Surrogate-model predictions

{"compound": "film of tetragonal HfH2(112) on rhombohedral Ba3Nb2O8(01-12)", "method": "ML-predicted r²SCAN+rVV10", "remark": "this method failed a lab check: work of separation", "work per unit area to separate the interface into two free surfaces [J m-2]": 1.43}
{"compound": "WSi2(101) with a Pt(111) overlayer", "method": "ML-predicted r²SCAN+rVV10", "remark": "this method has passed no lab check, and failed one on pairs that react", "reversible work per unit area to separate the interface into two free surfaces [J m-2]": 4.47}
{"compound": "Ti-terminated Ti2GaC(0001) with a Fe(110) overlayer", "method": "ML-predicted r²SCAN+rVV10", "remark": "this method has passed no lab check, and failed one on pairs that react", "reversible work per unit area to separate the interface into two free surfaces [J m-2]": 4.83}
{"compound": "film of cubic RuAl(111) on hexagonal Nb4AlC3(0001)", "method": "ML-predicted r²SCAN+rVV10", "work per unit area to separate the interface into two free surfaces [J m-2]": 5.25}
{"compound": "ZrSiO4(100) with a Ce(111) overlayer", "method": "ML-predicted r²SCAN+rVV10", "remark": "this method failed a lab check: a work of adhesion's change between two substrates", "reversible work per unit area to separate the interface into two free surfaces [J m-2]": 1.62}
{"compound": "Fm-3m PbSe(100) on P4/nmm BaHBr(001)", "method": "ML-predicted r²SCAN+rVV10", "work per unit area to separate the interface into two free surfaces [J m-2]": 0.51}
{"compound": "film of tetragonal Zr9S2(101) on orthorhombic Si2N2O(100)", "method": "ML-predicted r²SCAN+rVV10", "remark": "this method failed a lab check: work of separation", "work per unit area to separate the interface into two free surfaces [J m-2]": 3.59}
{"compound": "Pm-3m TbHg(100) on Pnma SrRuO3(010)", "method": "ML-predicted r²SCAN+rVV10", "work per unit area to separate the interface into two free surfaces [J m-2]": 5.06}
{"compound": "P6/mmm ZrB2(10-11) on P-3m1 Mg3Sb2(01-11)", "method": "ML-predicted r²SCAN+rVV10", "remark": "this method failed a lab check: work of separation", "work per unit area to separate the interface into two free surfaces [J m-2]": 1.3}
{"compound": "film of cubic Ba3SnO(100) on tetragonal NbPd3(001)", "method": "ML-predicted r²SCAN+rVV10", "work per unit area to separate the interface into two free surfaces [J m-2]": 2.35}
{"compound": "film of trigonal Ni2In3(01-11) on hexagonal CdS(11-20)", "method": "ML-predicted r²SCAN+rVV10", "remark": "this method failed a lab check: work of separation", "work per unit area to separate the interface into two free surfaces [J m-2]": 0.9}
{"compound": "film of rhombohedral ZnSnF6(01-12) on orthorhombic FeSe2(010)", "method": "ML-predicted r²SCAN+rVV10", "work per unit area to separate the interface into two free surfaces [J m-2]": 0.56}